Estimated by a model fitted to DFT

We ran ML-HSE06 on a nearest-neighbor N$_{\mathrm{i}}$–Na$_{\mathrm{i}}$ pair in baddeleyite-type HfO$_2$ (remark: shallow levels aren't counted) and found that its transition level below conduction band (+2/0) is 3.43 eV.